Neural-network predictions.

[ML-r2SCAN+U] CaGa₂VO₆ (C2/c): CBM effective mass = 8.4 m0